Surrogate-model predictions

* MgO [Fm-3m], calcium atom occupying a magnesium site next to gallium replacing a magnesium atom: ML-predicted HSE06 (remark: shallow levels aren't counted) depth of the +1/-1 level below the CBM 0.91 eV
* hafnon, HfSiO4, complex of one C atom in place of a host Hf atom and the Fe_i defect at nearest-neighbour separation: estimated HSE06 binding energy of the complex formed via C_Hf(-1) + Fe_i(0) → C_Hf–Fe_i(-1) 3.41 eV
* wurtzite GaN [P63mc], Cr_i defect next to the Hf-on-Ga substitution: ML-predicted HSE06 (remark: shallow levels aren't counted) CBM-referenced depth of ε(+4/+3) 3.1 eV
* HfO2, In interstitial in charge state +1, monoclinic: ML-predicted r2SCAN migration barrier 2.2 eV